# Properties predicted by machine learning for possibly hypothetical materials (not simulated directly)

compound	functional	remark	hole barrier from the first layer into the second [eV]
In0.25Ga0.75N/ZnO on AlN(0001)	ML-HSE06+SOC	this method failed a lab check	0.21
MgSTe (Te fraction 0.0625)/In0.75Al0.1875Ga0.0625As interface, coherently strained to (001)-oriented ZnSe	ML-HSE06+SOC	this method failed a lab check	-1.88
In0.25Al0.75Sb/Zn0.8125Mg0.1875Te on Ge(110)	ML-HSE06+SOC	this method failed a lab check	0.79
Hg0.375Cd0.125Mg0.5Te/Cd0.6875Mg0.3125Se0.1875Te0.8125 interface, coherently strained to (001)-oriented CdTe	ML-HSE06+SOC	this method failed a lab check	0.12
SiGe (Ge fraction 0.625)/InGaP (In fraction 0.8125) interface, coherently strained to (001)-oriented GaAs	ML-HSE06+SOC	this method failed a lab check	0.60
InAlSb (In fraction 0.1875)/InAlSb (In fraction 0.4375) interface, coherently strained to (001)-oriented In0.125Al0.875Sb	ML-HSE06+SOC	this method failed a lab check	-0.17
In0.125Ga0.875As/Al0.375Ga0.625As0.75Sb0.25 on InP(001)	ML-HSE06+SOC	this method failed a lab check	0.02
CdMgSe (Cd fraction 0.3125)/In0.125Al0.875As0.8125Sb0.1875 interface, coherently strained to (001)-oriented GaAs	ML-HSE06+SOC	this method failed a lab check	-1.39
InAsP (P fraction 0.5)/Al0.375Ga0.625As0.625Sb0.375 interface, coherently strained to (001)-oriented InP	ML-HSE06+SOC	this method failed a lab check	-0.31
Al0.4375Ga0.5625P0.6875Sb0.3125/AlP interface, coherently strained to (001)-oriented AlAs	ML-HSE06+SOC	this method failed a lab check	0.89
In0.8125Ga0.1875As0.1875P0.6875Sb0.125/CdS interface, coherently strained to (001)-oriented In0.125Ga0.875As	ML-HSE06+SOC	this method failed a lab check	1.42
AlGaP (Al fraction 0.1875)/In0.125Al0.75Ga0.125P interface, coherently strained to (001)-oriented InP	ML-HSE06+SOC	this method failed a lab check	0.37
InGaP (In fraction 0.5625)/InAs interface, coherently strained to (001)-oriented In0.875Al0.125As	ML-HSE06+SOC	this method failed a lab check	-0.15
In0.8125Al0.125Ga0.0625Sb/InAlSb (In fraction 0.75) interface, coherently strained to (001)-oriented InAs	ML-HSE06+SOC	this method failed a lab check	0.08
SiGe (Ge fraction 0.5)/In0.125Ga0.875As0.25P0.75 interface, coherently strained to (001)-oriented Si0.25Ge0.75	ML-HSE06+SOC	this method failed a lab check	0.40
AlAsP (P fraction 0.8125)/In0.625Ga0.375As0.5Sb0.5 interface, coherently strained to (001)-oriented GaSb	ML-HSE06+SOC	this method failed a lab check	-0.73
In0.1875Al0.375Ga0.4375As/Ge interface, coherently strained to (001)-oriented GaAs	ML-HSE06+SOC	this method failed a lab check	-0.71
ZnSe/Al0.25Ga0.75As0.8125Sb0.1875 interface, coherently strained to (001)-oriented GaAs	ML-HSE06+SOC	this method failed a lab check	-1.12
MgS/Al0.3125In0.6875As0.3125P0.6875 on GaAs(001)	ML-HSE06+SOC	this method failed a lab check	-2.26
InGaSb (In fraction 0.5)/In0.125Al0.4375Ga0.4375Sb interface, coherently strained to (110)-oriented GaSb	ML-HSE06+SOC	this method failed a lab check	0.31
CdMgTe (Cd fraction 0.1875)/AlAs interface, coherently strained to (110)-oriented GaSb	ML-HSE06+SOC	this method failed a lab check	-0.34
AlAsP (P fraction 0.0625)/GaAs interface, coherently strained to (001)-oriented Al0.5625Ga0.4375P	ML-HSE06+SOC	this method failed a lab check	-0.65
In0.6875Al0.125Ga0.1875As0.1875P0.8125/AlP0.4375Sb0.5625 on InP(001)	ML-HSE06+SOC	this method failed a lab check	-0.30
InAlAs (In fraction 0.4375)/ZnTe interface, coherently strained to (001)-oriented Zn0.125Cd0.875Se	ML-HSE06+SOC	this method failed a lab check	-0.14